These calculated values have been blurred a little, so none is exact.

Estimated segregation energy from bulk Si0.75Ge0.25 for nitrogen occupying Ge or Si lattice sites at the interface of Si0.75Ge0.25 on (110)-oriented silicon (1.19×10¹⁴ per cm²) (remark: another sort of site lies lower; the alloy is an ordered stand-in) (approximate DFT (r2SCAN)): 0.0 eV.
Using approximate DFT (r2SCAN), we find that the migration energy (E_m) parallel to [0 0 1] for Zr_i migration in θ-Al2O3 (2+ charge state) is about 1.7 eV.
[approximate hybrid DFT (HSE06)] The migration barrier for 3D diffusion for diffusion of the Ca_Y-V_Y complex in bixbyite O3Y2 (4- charge state) (remark: The guest and the vacancy have formal charges of one sign, so they may repel, and be kept together only by the definition) is about 2.56 eV.
For the CBO (Y6WO12 relative to BN) for the rhombohedral Y6WO12 (10-11)/hexagonal BN (0001) interface, the approximate r2SCAN+rVV10 with HSE06 band edges value is about -1.4 eV.
Entry for the junction between In0.25Ga0.75As0.5625P0.4375 and In0.125Al0.4375Ga0.4375As on GaAs(001): approximate HSE06 with spin–orbit coupling CBO (In0.125Al0.4375Ga0.4375As relative to In0.25Ga0.75As0.5625P0.4375) = 0.35 eV.
For β-Al0.5Ga1.5O3/β-Al0.25In0.25Ga1.5O3 on β-Ga2O3(001), the CBO (β-Al0.25In0.25Ga1.5O3 relative to β-Al0.5Ga1.5O3) at the approximate dielectric-dependent hybrid with spin–orbit coupling level of theory is about -0.27 eV.
Using approximate LDA (VASP, on a learned potential's structure), we find that the grain boundary segregation energy per defect for a Σ3(111) grain boundary in Cu with O in hole 2 is -0.50 eV.
According to approximate r2SCAN+rVV10, the work of interfacial separation for Pm-3m TbZn(100) on P41212 SiO2(001) (remark: this method failed a lab check: work of separation) equals about 3.68 J m-2.
The approximate DFT (r2SCAN) result for the ΔE (substituting for As in bulk GaAs, relative to the main interface site) of the In0.25Ga0.75As/GaAs(001) heterojunction with an interfacial Sb_As defect (1.56×10¹⁴ per cm²) is 0.05 eV.
Density functional theory with approximate hybrid DFT (HSE06) puts the association energy (neutral defects, positive means attraction) for the carbon-lithium pair (CGa–LiGa) in GaN at about 4.48 eV.
Next is the carbon-titanium pair (CN–TiSi) in β-N4Si3, where approximate DFT (r2SCAN) puts the minimum energy found with respect to the nearest pair for charge -1 and defect–defect distance 3.38 Å at 0.21 eV.
Evaluating the transition level ε(5+/3+) measured from the VBM for the sulfur-hydrogen pair (S_O–H_i) in monoclinic Ga2O3 (remark: S_O–H_i(+5) may not be converged; the host may rearrange around S_O–H_i(+5)) with approximate PBE0 gives 1.45 eV.
The value we adopt for the approximate DFT (r2SCAN) metastable transition level ε(2+/+) measured from the VBM of the scandium-silicon pair (ScSi–SiC) in 4H-CSi is about 0.2 eV.
We report the approximate DFT (r2SCAN) energy of transfer from bulk Si0.25Ge0.75 to bulk germanium for Li as an interstitial at the interface of Ge on Si0.25Ge0.75(001) (1.59×10¹⁴ per cm²) (remark: the alloy is an ordered stand-in) as about 0.02 eV.
The predicted segregation energy from bulk In0.5Al0.5As for Zn in place of Al or In at the interface of In0.5Al0.5As on InP(001) (0.72×10¹⁴ per cm²), using approximate DFT (r2SCAN), is -0.08 eV.
The approximate r2SCAN+rVV10 with HSE06 band edges CBO (SrCuAs relative to ZnSe2) for the hexagonal SrCuAs (10-10)/cubic ZnSe2 (100) interface is about -0.52 eV.
Using approximate DFT (r2SCAN), we find that the grain-boundary segregation free energy ΔG_seg for B-doped Ag at 900 K is about -0.22 eV.
The migration barrier for 3D diffusion obtained with approximate DFT (r2SCAN) for Fe_i migration in InP (1+ charge state, unpaired electrons: 3) (remark: The search reached its limit of time before it had tried every likely hop, so a lower path is likelier than usual) is 0.04 eV.
